Crystal & Method & Remark & Result \\
\hline
junction between Al$_{0.4375}$Ga$_{0.5625}$As$_{0.4375}$Sb$_{0.5625}$ and In$_{0.125}$Ga$_{0.875}$As$_{0.5625}$P$_{0.4375}$, coherently strained to (110)-oriented In$_{0.5}$Al$_{0.5}$As$_{0.3125}$P$_{0.6875}$ & ML-HSE06 + SOC & this method failed a lab check & valence band offset (Al$_{0.4375}$Ga$_{0.5625}$As$_{0.4375}$Sb$_{0.5625}$ relative to In$_{0.125}$Ga$_{0.875}$As$_{0.5625}$P$_{0.4375}$) 0.58 eV \\
junction between CdSe and Hg$_{0.5}$Mg$_{0.5}$Se$_{0.125}$Te$_{0.875}$, coherently strained to (001)-oriented ZnTe & ML-HSE06 + SOC & this method failed a lab check & valence band offset (CdSe relative to Hg$_{0.5}$Mg$_{0.5}$Se$_{0.125}$Te$_{0.875}$) -0.79 eV \\
junction between InAs and In$_{0.25}$Ga$_{0.75}$As$_{0.25}$Sb$_{0.75}$, coherently strained to (110)-oriented In$_{0.1875}$Ga$_{0.8125}$Sb & ML-HSE06 + SOC & this method failed a lab check & valence band offset (InAs relative to In$_{0.25}$Ga$_{0.75}$As$_{0.25}$Sb$_{0.75}$) -0.50 eV \\
junction between AlAsP (P fraction 0.125) and Zn$_{0.75}$Cd$_{0.25}$S$_{0.375}$Se$_{0.625}$, coherently strained to (001)-oriented Ge & ML-HSE06 + SOC & this method failed a lab check & valence band offset (AlAs$_{0.875}$P$_{0.125}$ relative to Zn$_{0.75}$Cd$_{0.25}$S$_{0.375}$Se$_{0.625}$) 0.58 eV \\
In0.375Al0.625As0.3125Sb0.6875/Al0.8125Ga0.1875Sb on InAs(001) & ML-HSE06 + SOC & this method failed a lab check & valence band offset (In$_{0.375}$Al$_{0.625}$As$_{0.3125}$Sb$_{0.6875}$ relative to Al$_{0.8125}$Ga$_{0.1875}$Sb) -0.04 eV \\
junction between InGaSb (In fraction 0.3125) and InAsSb (Sb fraction 0.125), coherently strained to (001)-oriented InAs & ML-HSE06 + SOC & this method failed a lab check & valence band offset (In$_{0.3125}$Ga$_{0.6875}$Sb relative to InAs$_{0.875}$Sb$_{0.125}$) 0.56 eV \\
GaSb/Zn0.75Mg0.25S0.375Se0.625 on InP(001) & ML-HSE06 + SOC & this method failed a lab check & valence band offset (GaSb relative to Zn$_{0.75}$Mg$_{0.25}$S$_{0.375}$Se$_{0.625}$) 1.95 eV \\
junction between Zn$_{0.5}$Mg$_{0.5}$S$_{0.5}$Se$_{0.25}$Te$_{0.25}$ and GaAs, coherently strained to (110)-oriented GaAs & ML-HSE06 + SOC & this method failed a lab check & valence band offset (Zn$_{0.5}$Mg$_{0.5}$S$_{0.5}$Se$_{0.25}$Te$_{0.25}$ relative to GaAs) -1.00 eV \\
In0.25Ga0.75As0.75Sb0.25/In0.0625Al0.625Ga0.3125As on InP(001) & ML-HSE06 + SOC & this method failed a lab check & valence band offset (In$_{0.25}$Ga$_{0.75}$As$_{0.75}$Sb$_{0.25}$ relative to In$_{0.0625}$Al$_{0.625}$Ga$_{0.3125}$As) 0.45 eV \\
junction between GaAs and Si$_{0.0625}$Ge$_{0.90625}$Sn$_{0.03125}$, coherently strained to (001)-oriented AlAs$_{0.5625}$P$_{0.4375}$ & ML-HSE06 + SOC & this method failed a lab check & valence band offset (GaAs relative to Si$_{0.0625}$Ge$_{0.90625}$Sn$_{0.03125}$) -0.64 eV \\
junction between In$_{0.125}$Al$_{0.6875}$Ga$_{0.1875}$As and AlAs, coherently strained to (001)-oriented GaAs & ML-HSE06 + SOC & this method failed a lab check & valence band offset (In$_{0.125}$Al$_{0.6875}$Ga$_{0.1875}$As relative to AlAs) 0.24 eV \\
junction between In$_{0.3125}$Ga$_{0.6875}$As$_{0.9375}$P$_{0.0625}$ and AlGaAs (Al fraction 0.6875), coherently strained to (001)-oriented Al$_{0.375}$Ga$_{0.625}$As & ML-HSE06 + SOC & this method failed a lab check & valence band offset (In$_{0.3125}$Ga$_{0.6875}$As$_{0.9375}$P$_{0.0625}$ relative to Al$_{0.6875}$Ga$_{0.3125}$As) 0.49 eV \\
junction between InSb and CdMgTe (Cd fraction 0.625), coherently strained to (110)-oriented CdTe & ML-HSE06 + SOC & this method failed a lab check & valence band offset (InSb relative to Cd$_{0.625}$Mg$_{0.375}$Te) 1.01 eV \\
junction between AlGaAs (Al fraction 0.4375) and GaPSb (Sb fraction 0.3125), coherently strained to (001)-oriented GaAs & ML-HSE06 + SOC & this method failed a lab check & valence band offset (Al$_{0.4375}$Ga$_{0.5625}$As relative to GaP$_{0.6875}$Sb$_{0.3125}$) -0.43 eV \\
In0.5625Al0.4375As/ZnS0.625Se0.0625Te0.3125 on GaSb(001) & ML-HSE06 + SOC & this method failed a lab check & valence band offset (In$_{0.5625}$Al$_{0.4375}$As relative to ZnS$_{0.625}$Se$_{0.0625}$Te$_{0.3125}$) 0.12 eV \\
junction between InAs and InGaP (In fraction 0.4375), coherently strained to (001)-oriented AlP$_{0.1875}$Sb$_{0.8125}$ & ML-HSE06 + SOC & this method failed a lab check & valence band offset (InAs relative to In$_{0.4375}$Ga$_{0.5625}$P) 0.13 eV \\
junction between InAsP (P fraction 0.6875) and In$_{0.625}$Al$_{0.375}$As$_{0.8125}$P$_{0.1875}$, coherently strained to (001)-oriented InAs & ML-HSE06 + SOC & this method failed a lab check & valence band offset (InAs$_{0.3125}$P$_{0.6875}$ relative to In$_{0.625}$Al$_{0.375}$As$_{0.8125}$P$_{0.1875}$) -0.06 eV \\
junction between InGaAs (In fraction 0.6875) and AlGaSb (Al fraction 0.75), coherently strained to (001)-oriented GaSb & ML-HSE06 + SOC & this method failed a lab check & valence band offset (In$_{0.6875}$Ga$_{0.3125}$As relative to Al$_{0.75}$Ga$_{0.25}$Sb) -0.17 eV \\
junction between InGaAs (In fraction 0.25) and AlGaAs (Al fraction 0.8125), coherently strained to (001)-oriented GaAs & ML-HSE06 + SOC & this method failed a lab check & valence band offset (In$_{0.25}$Ga$_{0.75}$As relative to Al$_{0.8125}$Ga$_{0.1875}$As) 0.57 eV \\
junction between AlPSb (Sb fraction 0.4375) and Al$_{0.9375}$Ga$_{0.0625}$As$_{0.875}$P$_{0.125}$, coherently strained to (110)-oriented GaAs & ML-HSE06 + SOC & this method failed a lab check & valence band offset (AlP$_{0.5625}$Sb$_{0.4375}$ relative to Al$_{0.9375}$Ga$_{0.0625}$As$_{0.875}$P$_{0.125}$) 0.59 eV \\
junction between InAlAs (In fraction 0.9375) and Hg$_{0.4375}$Cd$_{0.5625}$S$_{0.625}$Se$_{0.375}$, coherently strained to (001)-oriented GaSb & ML-HSE06 + SOC & this method failed a lab check & valence band offset (In$_{0.9375}$Al$_{0.0625}$As relative to Hg$_{0.4375}$Cd$_{0.5625}$S$_{0.625}$Se$_{0.375}$) 0.61 eV \\
Al0.5Ga0.5Sb/In0.4375Al0.1875Ga0.375As0.375P0.625 on InP(001) & ML-HSE06 + SOC & this method failed a lab check & valence band offset (Al$_{0.5}$Ga$_{0.5}$Sb relative to In$_{0.4375}$Al$_{0.1875}$Ga$_{0.375}$As$_{0.375}$P$_{0.625}$) 0.88 eV \\
junction between Si and In$_{0.25}$Al$_{0.375}$Ga$_{0.375}$As$_{0.1875}$Sb$_{0.8125}$, coherently strained to (001)-oriented In$_{0.9625}$Ga$_{0.0375}$P & ML-HSE06 + SOC & this method failed a lab check & valence band offset (Si relative to In$_{0.25}$Al$_{0.375}$Ga$_{0.375}$As$_{0.1875}$Sb$_{0.8125}$) -0.56 eV \\
junction between Al$_{0.4375}$Ga$_{0.5625}$As$_{0.625}$P$_{0.375}$ and InGaAs (In fraction 0.25), coherently strained to (110)-oriented GaAs & ML-HSE06 + SOC & this method failed a lab check & valence band offset (Al$_{0.4375}$Ga$_{0.5625}$As$_{0.625}$P$_{0.375}$ relative to In$_{0.25}$Ga$_{0.75}$As) -0.51 eV \\
junction between Si$_{0.125}$Ge$_{0.8125}$Sn$_{0.0625}$ and GaSb, coherently strained to (001)-oriented GaSb & ML-HSE06 + SOC & this method failed a lab check & valence band offset (Si$_{0.125}$Ge$_{0.8125}$Sn$_{0.0625}$ relative to GaSb) 0.18 eV \\
junction between InAlSb (In fraction 0.8125) and Cd$_{0.6875}$Mg$_{0.3125}$Se$_{0.125}$Te$_{0.875}$, coherently strained to (001)-oriented In$_{0.25}$Al$_{0.75}$Sb & ML-HSE06 + SOC & this method failed a lab check & valence band offset (In$_{0.8125}$Al$_{0.1875}$Sb relative to Cd$_{0.6875}$Mg$_{0.3125}$Se$_{0.125}$Te$_{0.875}$) 0.97 eV \\
GaAs/ZnS0.25Se0.75 on GaAs0.5P0.5(001) & ML-HSE06 + SOC & this method failed a lab check & valence band offset (GaAs relative to ZnS$_{0.25}$Se$_{0.75}$) 1.09 eV \\
junction between InAlP (In fraction 0.6875) and Hg$_{0.375}$Zn$_{0.625}$S$_{0.25}$Se$_{0.75}$, coherently strained to (001)-oriented InP & ML-HSE06 + SOC & this method failed a lab check & valence band offset (In$_{0.6875}$Al$_{0.3125}$P relative to Hg$_{0.375}$Zn$_{0.625}$S$_{0.25}$Se$_{0.75}$) 0.07 eV \\
junction between Cd$_{0.0625}$Mg$_{0.9375}$Se$_{0.75}$Te$_{0.25}$ and InGaAs (In fraction 0.8125), coherently strained to (001)-oriented InP & ML-HSE06 + SOC & this method failed a lab check & valence band offset (Cd$_{0.0625}$Mg$_{0.9375}$Se$_{0.75}$Te$_{0.25}$ relative to In$_{0.8125}$Ga$_{0.1875}$As) -1.13 eV \\
junction between AlAs and InP, coherently strained to (110)-oriented GaAs & ML-HSE06 + SOC & this method failed a lab check & valence band offset (AlAs relative to InP) -0.31 eV \\
junction between In$_{0.3125}$Ga$_{0.6875}$As$_{0.3125}$Sb$_{0.6875}$ and GaSb, coherently strained to (001)-oriented GaAs$_{0.0625}$Sb$_{0.9375}$ & ML-HSE06 + SOC & this method failed a lab check & valence band offset (In$_{0.3125}$Ga$_{0.6875}$As$_{0.3125}$Sb$_{0.6875}$ relative to GaSb) -0.11 eV \\
junction between In$_{0.3125}$Al$_{0.5625}$Ga$_{0.125}$N and AlGaN (Al fraction 0.3125), coherently strained to (10−10)-oriented Al$_{0.1875}$Ga$_{0.8125}$N & ML-HSE06 + SOC & this method failed a lab check & valence band offset (In$_{0.3125}$Al$_{0.5625}$Ga$_{0.125}$N relative to Al$_{0.3125}$Ga$_{0.6875}$N) 0.23 eV \\